These calculated values have been blurred a little, so none is exact.

Our approximate HSE estimate of the E_b for neutral pair from neutral constituents (isolated defects minus complex) for an Al–vacancy defect pair (Al_Si–V_N) in beta-silicon nitride (P63/m) is 3.62 eV.
For the (-/2-) defect level above the top of the valence band of Sc on Hf's site next to W on Hf's site in monoclinic HfO2 (P21/c), approximate r²SCAN yields about 4.24 eV.
Note on Sc in place of Al or Ga at the interface of Al0.25Ga0.75N on GaN(0001) (0.95×10¹⁴ per cm²): energy to transfer the dopant from the Al0.25Ga0.75N interior to the interface with approximate r²SCAN is 0.02 eV.
Density functional theory with approximate HSE06+SOC puts the band offset VBM(Si0.28125Ge0.71875) − VBM(Si0.875Sn0.125) for the junction between Si0.28125Ge0.71875 and Si0.875Sn0.125 on Si0.25Ge0.75(001) at about 0.21 eV.
For a N–O defect pair (N_O–O_N) in orthorhombic Si2N2O (disilicon dinitride oxide) (Cmc21), the approximate r²SCAN (0/2-) defect level above the top of the valence band is 4.49 eV.
At the approximate r²SCAN level, the 3D migration energy barrier E_m for O migration by the vacancy mechanism in CaF2 (Fm-3m, fluorite-type, on F's site, paired with a vacancy of F, charge 0) is 1.19 eV.
What does approximate r²SCAN+rVV10 with HSE06 band edges give for the band offset CBM(Bi4Te3) − CBM(LaOCl) of Bi4Te3(10-11) on LaOCl(001)? about -2.1 eV.
For Sn replacing Ge or Si at the interface between Si0.75Ge0.25 and the Si(001) substrate (1.69×10¹⁴ cm⁻²) (remark: the alloy is an ordered stand-in), approximate HSE gives the change in the band discontinuities (Si0.75Ge0.25 minus silicon) as 0.0 eV.
